Estimates for ideal, clean interfaces

According to ML-predicted r2SCAN+rVV10, Nb(110)/B-terminated aluminium diboride-structured TaB₂(0001) (remark: this method has passed no lab check, and failed one on pairs that react) has a W_sep of 5.81 J/m^2.
According to ML-predicted r2SCAN+rVV10, P6/mmm MgB2(0001) on Fd-3m LiZn(111) has a W_sep of 3 J/m^2.
At the ML-predicted r2SCAN+rVV10 level, rhombohedral RbErO₂(101̄4) on monoclinic Ba₂ZnO₃(001) shows a W_sep of 0.85 J/m^2.
According to ML-predicted r2SCAN+rVV10, B2 ErMg(100) on cubic BeSe(110) (remark: this method failed a lab check: work of separation) has a W_sep of 1.46 J/m^2.